Estimates, from a fitted model

ML-estimated nanoindentation hardness [GPa]:
Ir0.993Pd0.009Os0.01Sb0.989S0.993 13.0
AlCrAg2 (Fm-3m) 2.14
NbPtZr (Im-3m) 6.5
Mg2CrAl5B2 6.0
TbV0.8Nb0.2Te4 1.86
Cu0.05As1.65P0.25Te2.9 1.21
Cs2Al2Te5 1.08
RbCu 0.53